Mo(110) on top of Re-terminated ReB$_{2}$(0001) by ML-r2SCAN+rVV10 (remark: this method failed a lab check) -> work of separation 5.7 J/m²
monoclinic K1 Mg4 P3 (space group P2$_{1}$), (110) facet by ML-r2SCAN -> surface energy 0.6 J/m2
orthorhombic C1 Ti1 Zr1 (space group Pmmn), Zr_Ti + Ti_Zr antisite pair, charge: 0 by ML-r2SCAN -> energy to exchange two nearby atoms 0.7 eV
Fd-3m MgCu2(110) on Cm ScAl3N4(010) [wurtzite (11-20)] by ML-r2SCAN+rVV10 with HSE06 band edges (remark: this method failed a lab check) -> electron barrier 2.4 eV
orthorhombic C3 In4 (space group Cmcm), C_In + In_C antisite pair, charge: 0 by ML-r2SCAN -> energy to exchange two nearby atoms 4.1 eV
hexagonal Cu3 Nb1 Ni12 (space group P$\bar{6}$) by ML-r2SCAN -> plasma frequency 3.0 eV
orthorhombic Mg6 Ni1 Zn5 (space group Cmmm), (010) facet by an ML model of the study of adsorption in HSE06+D4 (starting from r2SCAN's structures) -> adsorption energy of OH by HSE06+D4 -1.4 eV
Rh/SiGe(001) contact by ML-r2SCAN -> interface energy -3.2 J/m²
rhombohedral Fe1 Ga2 Sc2 (space group R$\bar{3}$m) by ML-r2SCAN -> predicted band gap 0.0 eV
YInTe3AsP7 (space group P21), (101) surface, from the bulk band edges by ML-HSE06 -> ionization energy 5.3 eV
Ni(111) on NaF(001) (rock salt structure) by ML-r2SCAN+rVV10 with HSE06 band edges -> electron barrier 4.0 eV
orthorhombic Ge2 P2 Zn1 (space group F222), C$_\text{P}$ by ML-r2SCAN+rVV10 with HSE06 band edges (remark: further charges may be stable) -> transition level above valence band (0/-1) 0.0 eV
Pt$_{7}$Cu/GaN(0001) contact by ML-r2SCAN with HSE06 band edges (remark: this method failed a lab check) -> electron barrier 1.7 eV
junction between In$_{0.0625}$Al$_{0.625}$Ga$_{0.3125}$Sb and Al$_{0.875}$Ga$_{0.125}$As$_{0.6875}$Sb$_{0.3125}$, coherently strained to (001)-oriented InP by ML-HSE06 + SOC (remark: this method failed a lab check) -> hole barrier from the first layer into the second 0.7 eV
Mg3Pt on amorphous HfO2 by ML-r2SCAN (remark: a learned potential made the glass) -> unrelaxed work of separation 2.0 J/m²
tetragonal B5 Li1 Te8 (space group P$\bar{4}$2m) by ML-r2SCAN+rVV10 -> hole mass 0.6 m_e